# Output of a DFT surrogate for materials that may not exist (not calculations)

tetragonal IrZnBaB2 (I-4m2, No. 119) by ML-r²SCAN => mass per unit volume 7.73 g/cm³
trigonal Pt9Ru2GaTmLa2 (P3m1, No. 156) by ML-r²SCAN => mass per unit volume 15.2 g/cm³
Gd15Mg32AsO72 (P3) by ML-r²SCAN => mass per unit volume 5.57 g/cm³
monoclinic Ni9In6C5N10 (C2/m, No. 12) by ML-r²SCAN => mass per unit volume 6.06 g/cm³